Estimated by a model fitted to DFT

formula, symmetry, system, theory, remark, result
zinc-blende ZnS, F-43m, single F atom replacing S and one O atom in an interstitial position on neighbouring sites, ML-HSE06, -, pair binding energy (F_S(+1) + O_i(-2) → F_S–O_i(-1)) 2.27 eV
HfSiO4, I41/amd, "interstitial Nb atoms [+3], zircon-type", ML-predicted r2SCAN, -, migration barrier 0.62 eV
BeO, P63mc, "Cr migration by the interstitial mechanism, wurtzite, charge +1", ML-r2SCAN, -, energy barrier for diffusion (excluding formation) 1.74 eV
baddeleyite-type HfO2, -, Lu on the Hf site paired with a N atom occupying an O site, ML-predicted HSE06, shallow levels aren't counted, +1/-2 level relative to the VBM 2.08 eV
α-Al2O3, -, Ag on Al's site next to La on Al's site, estimated HSE06, shallow levels aren't counted, ε(+2/+1) − E_V 0.25 eV
diamond (C), -, Ge replacing a C atom paired with a Li_i interstitial, ML-HSE06, shallow levels aren't counted, thermodynamic charge transition level (0/-1) from the valence band 4.25 eV
zinc-blende indium phosphide, F-43m, Na interstitial next to the vanadium interstitial, surrogate HSE, -, association energy for Na_i^• + vanadium_i^•• -> (Na_i-vanadium_i)^••• (positive if bound) -0.45 eV
h-BN, P63/mmc, one Nb atom in place of a host B atom next to the Mn_B substitutional defect, ML-estimated HSE06, -, binding energy with pair and constituents neutral 1.64 eV
GeO2, P3121, "interstitial Cr diffusion, α-quartz, charge +1", ML-predicted r2SCAN, -, activation energy for migration 0.37 eV
wurtzite AlN, -, La_Al-Mn_Al complex, ML-predicted HSE06, shallow levels aren't counted, energy of the 0/-1 transition below the conduction band bottom 3.05 eV
2H-WS2, -, first-neighbour pair formed by a single Ba atom replacing W and the C_W substitutional defect, estimated HSE06, shallow levels aren't counted, 0/-1 ionization level above the VBM 0.57 eV
zinc-blende AlAs, F-43m, Na_Al-Si_Al complex, estimated HSE06, -, binding energy of the 0 complex 0.56 eV
4H-SiC, P63mc, one Pd atom in place of a host C atom immediately neighbouring substitutional Al on the Si site, estimated HSE06, -, "binding energy, neutral complex from neutral partners 2.12 eV"
rutile SnO2, -, Zr at a site normally held by Sn as a nearest neighbour of Ta at a site normally held by Sn, ML-HSE06, -, binding energy (positive if they attract) (Ta_Sn(+1) + Zr_Sn(0) → Ta_Sn–Zr_Sn(+1)) 0.16 eV
GaP, F-43m, "interstitial S diffusion, zinc-blende, charge 0", surrogate r2SCAN, -, migration barrier 0.99 eV
diamond cubic Si, Fd-3m, F_Si-C_i complex, surrogate HSE06, shallow levels aren't counted, transition level above valence band (0/-1) 0.89 eV
zinc-blende GaSb, -, Ta on the Ga site paired with a Ga vacancy in the +1 charge state, ML-r2SCAN, -, migration barrier 1.84 eV
alpha-SnO, -, first-neighbour pair formed by Hf substituting for Sn and Mn occupying one Sn site, surrogate HSE06, -, pair binding energy at total charge +1 0.17 eV
anatase TiO2, -, Cl_i interstitial next to interstitial Ti, ML-estimated HSE06, -, binding energy in the neutral charge state 0.86 eV
low quartz (SiO2), -, complex of substitutional Ge on the Si sublattice and Nb replacing a Si atom, surrogate HSE06, shallow levels aren't counted, ε(-1/-2) referenced to the valence band edge 7.68 eV
garnet Y3Al5O12, -, Cr interstitial carrying total charge 0, ML-predicted HSE06, -, energy barrier for diffusion (excluding formation) 0.72 eV
"Hf0.5Zr0.5O2 in hafnia's polar orthorhombic form, with Hf and Zr in alternate (001) planes", -, nearest-neighbour pair of S at a site normally held by O and Ta substituting for Hf, ML-estimated HSE06, -, binding energy (positive if they attract) (Fermi level at mid-gap) 0.32 eV
cubic Y2O3, Ia-3, C substituting for O directly beside the La-on-Y substitution, surrogate HSE06, shallow levels aren't counted, ε(+2/+1) − E_V 2.93 eV
beta-Si3N4, -, single Fe atom replacing Si and interstitial Li side by side, surrogate HSE06, -, "binding energy, neutral complex from neutral partners 4.97 eV"